Estimated by a model fitted to DFT

## Nb2O5(001)/CaCrO4(100)
surrogate r2SCAN+rVV10 results
interfacial work of separation: 0.99 J m-2

## Pbcn V2C(110) on P63/mmc NbSe2(0001)
surrogate r2SCAN+rVV10 results
interfacial work of separation: 2.79 J m-2

## Ir(100)/ScS(100)
surrogate r2SCAN+rVV10 results
interfacial work of separation: 3.2 J m-2

## P63/mmc YSF(0001) on F-43m AlAs(111)A
surrogate r2SCAN+rVV10 results
interfacial work of separation: 1.21 J m-2

## P63/mmc MoSe2(0001) on P42/mnm FeGa3(111)
surrogate r2SCAN+rVV10 results
interfacial work of separation: 0.69 J m-2

## DyH2(111)/ScRh3(111)
surrogate r2SCAN+rVV10 results
interfacial work of separation: 2.64 J m-2

## LaNi2(100)/In(110)
surrogate r2SCAN+rVV10 results
interfacial work of separation: 2.4 J m-2

## Fm-3m NaI(100) on R-3m CdCl2(0001)
surrogate r2SCAN+rVV10 results
interfacial work of separation: 0.16 J m-2